Compound & Symmetry & Method & Mean linear thermal expansion coefficient at 300 K from r2SCAN [ppm/K] \\
\hline
hexagonal Mo$_{17}$Sc$_{2}$ & No. 194 & ML-r²SCAN, quasi-harmonic to first order & 5.7 \\